Within ML-r2SCAN+rVV10, skutterudite cobalt triphosphide(110) surface (from the bulk band edges) is found to have an ionization potential of 4.44 eV.
intermetallic PrPt5(11-21) surface [P6/mmm] was studied in ML-r2SCAN+rVV10, where its work function Φ equals 4.79 eV.
the ML PtSe2/TiSe2 interface was studied in ML-r2SCAN+rVV10 with HSE06 band edges (remark: this method failed a lab check), where its Schottky barrier to the conduction band equals 1.24 eV.
Within ML-r2SCAN with HSE06 band edges, P on Al's site in Ga3AlP4 [P-43m] (remark: further charges may be stable) is found to have a (0/-1) thermodynamic transition level above the valence band edge of 2.09 eV.
TeNbO3F [P21/m] was studied in ML-r2SCAN+U, where its mh equals 2.64 m_0.
non-crystalline B43C24H18Al15 (ρ = 1.914 g/cm³) was studied in ML-DFT-r2SCAN (remark: a learned potential made the glass), where its low-frequency dielectric constant equals 10.7.
NiAgSn6 [R-3] was studied in ML-DFT-r2SCAN, where its shear modulus equals 17.9 GPa.
intermetallic Mg2Cu3Ga [P63/mmc] was studied in ML-DFT-r2SCAN, where its estimated band-gap energy equals 0.00 eV.